Machine-learning estimates, not calculations

film of hexagonal Ta$_{2}$AlC (0001) on hexagonal WB$_{2}$ (0001) | estimated r2SCAN+rVV10 | work of interfacial separation: 6.86 J m⁻²
I4/mcm CuAl2(101) on P-6m2 TaN(10-11) | estimated r2SCAN+rVV10 | work of interfacial separation: 3.25 J m⁻²
film of trigonal Ta$_{2}$C (0001) on hexagonal LaCu$_{2}$ (10$\bar{1}$1) | estimated r2SCAN+rVV10 | work of interfacial separation: 3.31 J m⁻²
film of orthorhombic LaRh (010) on cubic TmAu (111) | estimated r2SCAN+rVV10 | work of interfacial separation: 2.05 J m⁻²
film of cubic ThN (111) on tetragonal CdZnTe$_{2}$ (112) [zincblende (110)] | estimated r2SCAN+rVV10 (remark: this method failed a lab check: work of separation) | work of interfacial separation: 1.65 J m⁻²
film of cubic RuAl (111) on monoclinic V$_{2}$O$_{5}$ (001) | estimated r2SCAN+rVV10 (remark: this method failed a lab check: work of separation) | work of interfacial separation: 2.49 J m⁻²
film of tetragonal WSi$_{2}$ (110) on cubic Co (100) | estimated r2SCAN+rVV10 | work of interfacial separation: 4.43 J m⁻²
film of cubic Pb (111) on tetragonal V$_{8}$N (110) | estimated r2SCAN+rVV10 | work of interfacial separation: 2.56 J m⁻²
film of hexagonal Os (0001) on trigonal SiO$_{2}$ (10$\bar{1}$0) | estimated r2SCAN+rVV10 (remark: this method failed a lab check: work of separation) | work of interfacial separation: 2.82 J m⁻²
film of orthorhombic CuSe$_{2}$ (001) on orthorhombic YCuS$_{2}$ (100) | estimated r2SCAN+rVV10 (remark: this method failed a lab check: work of separation) | work of interfacial separation: 0.88 J m⁻²
film of orthorhombic Cu$_{3}$Sn (100) on monoclinic ZnV$_{2}$O$_{6}$ (201) | estimated r2SCAN+rVV10 (remark: this method failed a lab check: work of separation) | work of interfacial separation: 0.77 J m⁻²
film of orthorhombic PtGe (001) on cubic CoAl (100) | estimated r2SCAN+rVV10 | work of interfacial separation: 4.17 J m⁻²
Cmcm YGe3(001) on P42/nmc HfO2(100) | estimated r2SCAN+rVV10 (remark: this method failed a lab check: work of separation) | work of interfacial separation: 1.06 J m⁻²
film of tetragonal Mo$_{2}$N (100) on rhombohedral Bi$_{2}$Te$_{3}$ (0001) | estimated r2SCAN+rVV10 (remark: this method failed a lab check: work of separation) | work of interfacial separation: 1.32 J m⁻²
film of hexagonal MoC (10$\bar{1}$0) on tetragonal Gd$_{2}$BiO$_{2}$ (103) | estimated r2SCAN+rVV10 | work of interfacial separation: 1.89 J m⁻²
Pnma MoGe2(001) on R-3m Sr2NBr(10-14) | estimated r2SCAN+rVV10 (remark: this method failed a lab check: work of separation) | work of interfacial separation: 1.12 J m⁻²
Sc$_{2}$Si$_{2}$O$_{7}$ (110) (thortveitite type)/Cu$_{3}$Au (111) interface | estimated r2SCAN+rVV10 (remark: this method failed a lab check: a work of adhesion's change between two substrates) | work of separation (WoS): 0.79 J m⁻²
film of tetragonal Ti$_{5}$Te$_{4}$ (110) on orthorhombic IrSi (011) | estimated r2SCAN+rVV10 | work of interfacial separation: 1.47 J m⁻²
film of hexagonal BeO (11$\bar{2}$0) on hexagonal CdSe (10$\bar{1}$0) | estimated r2SCAN+rVV10 | work of interfacial separation: 0.27 J m⁻²
film of hexagonal Lu (10$\bar{1}$1) on trigonal MgCl$_{2}$ (0001) | estimated r2SCAN+rVV10 (remark: this method failed a lab check: work of separation) | work of interfacial separation: 0.38 J m⁻²
film of tetragonal BiOF (001) on tetragonal HfO$_{2}$ (100) | estimated r2SCAN+rVV10 | work of interfacial separation: 0.86 J m⁻²
film of tetragonal ZnAl$_{2}$Te$_{4}$ (100) on cubic ZnCr$_{2}$O$_{4}$ (100) | estimated r2SCAN+rVV10 | work of interfacial separation: 1.72 J m⁻²
film of hexagonal PdTe (10$\bar{1}$0) on hexagonal K$_{3}$P (10$\bar{1}$0) | estimated r2SCAN+rVV10 (remark: this method failed a lab check: work of separation) | work of interfacial separation: 0.81 J m⁻²
Fm-3m Rh(111) on P4/mmm FePt(001) | estimated r2SCAN+rVV10 | work of interfacial separation: 5.11 J m⁻²